BaGeO3 (space group C2/c), N on O's site, in the growth that favours it most
functional: ML-r²SCAN with HSE06 band edges
remark: further charges may be stable
formation energy (E_F = E_g/2): 2.46 eV

Mg2GeO3 (space group P-1, No. 2), at 300 K
functional: ML-r²SCAN+U
κ_L (isotopically pure): 9.9 W m-1 K-1

Tl(0001) on LaInO3(100) (orthorhombic perovskite structure)
functional: ML-r²SCAN+rVV10
remark: this method failed a lab check
ideal work of separation: 0.72 J/m^2

melt-quenched amorphous In–Ge–As (8 at.% In, 21 at.% Ge and 71 at.% As)
functional: ML-r²SCAN+rVV10
remark: a learned potential made the glass
E-modulus: 41.0 GPa

KCrP2O7 (space group P-1, No. 2)
functional: ML-r²SCAN+U
formation enthalpy: -2.55 eV per atom

C2S4O6F4(0 1 0) (space group P21/c, No. 14), from the bulk band edges
functional: ML-r²SCAN
ionisation energy: 7.68 eV

YSb7(PO4)8 (space group P1)
functional: ML-r²SCAN
hole effective mass m_p*: 4.8 m₀

Ba3Y2O6 (space group I4/mmm, No. 139)
functional: ML-r²SCANh
optical permittivity ε_opt: 3.69

Si4In15Al (space group P4/mmm, No. 123)
functional: ML-r²SCAN
predicted electronic band gap: 0.00 eV

Pd2SbPo (space group P-6m2), (21-30) surface
functional: ML-r²SCAN
work function: 4.57 eV

MnRh2IrO8 (space group Cmmm, No. 65)
functional: ML-r²SCAN+U
remark: without LO-TO splitting
ω_max(Γ): 737 cm⁻¹

Nb6OsSn (space group Pm-3), (312) surface
functional: ML-r²SCAN
work function: 3.90 eV